| Compound | Functional | Remark | CBM of In0.5Ga0.5As relative to In0.9375Ga0.0625As [eV] |
|---|---|---|---|
| In0.9375Ga0.0625As/In0.5Ga0.5As on InAs(001) | ML-HSE06+SOC | this method failed a lab check | 0.10 |